Properties predicted by machine learning for known or invented materials

According to ML-r2SCAN+U, the LiDyHgWO$_6$(100) surface in #4 (from the bulk band edges) (remark: 4f levels left out) has an ionization potential of 6.85 eV.
At the ML-DFT (r2SCAN) level, Fe$_{32}$Ta$_{32}$Cu$_{25}$Zr$_{11}$ metallic glass (remark: a learned potential made the glass; the modulus is about 15% above a fully relaxed glass's) shows a Young's modulus of 116 GPa.
According to ML-hybrid DFT (HSE06), K$_2$TlSi$_4$O$_{10}$F in #87 has an electronic permittivity of 2.45.
According to ML-r2SCAN+rVV10, Bi$_2$TeO$_6$(010) with an AlB2-type YSi$_2$(10$\bar{1}$0) overlayer (remark: this method failed a lab check) has a work of separation of 2.86 J/m².
According to ML-r2SCAN+rVV10, amorphous C42B35N23 at 3.587 g/cm³ (remark: a learned potential made the glass) has a Young's modulus of 710 GPa.
At the ML-r2SCAN with HSE06 band edges level, $\mathrm{Cu_{i}}$ in Rb$_2$Li$_2$UPa$_3$S$_{10}$ in #144 (in the growth limit that most favours this defect) (remark: further charges may be stable) shows a formation energy with Fermi level in mid gap of 0.48 eV.
At the ML-r2SCAN+U+rVV10 level, W$_9$O$_{23}$F$_8$ in #8 shows a bulk modulus of 60 GPa.
According to ML-r2SCAN+rVV10 with HSE06 band edges, the 1L GaSe/As(0001) interface (remark: this method failed a lab check) has an electron barrier of 0.97 eV.
At the ML-r2SCAN+rVV10 level, V(100) with a LiPb(11$\bar{2}$0) overlayer (remark: this method failed a lab check) shows a work of separation of 2.14 J/m².
According to ML-r2SCAN+rVV10, SrS(100) with a WTe$_2$(001) overlayer (remark: this method failed a lab check) has a work of separation of 0.33 J/m².
According to ML-DFT (r2SCAN), Ag4TiSe4 in I-42m (at 300 K) has an isotopically pure lattice thermal conductivity of 0.44 W/(m K).
At the ML-r2SCAN+rVV10 with HSE06 band edges level, Ga$_2$O$_3$(100) (β-gallia structure) covered by CuAu(101) shows an electron barrier of 0.76 eV.
At the ML-r2SCAN+rVV10 level, a-Ge$_{47}$S$_{37}$La$_{10}$Sb$_6$ (remark: a learned potential made the glass) shows a formation energy of -0.38 eV/atom.
According to ML-DFT (r2SCAN), Na$_2$LiGaSb$_2$ in #64 (300 K) has an isotopically pure lattice thermal conductivity of 1.66 W/(m K).
At the ML-r2SCAN+rVV10, without spin-orbit coupling, over all directions level, KAl$_5$S$_8$ in #8 shows an electron effective mass of 0.62 m_e.
At the ML-DFT (r2SCAN) level, the FrIF$_4$(111) surface in #140 shows an ionization potential of 6.16 eV.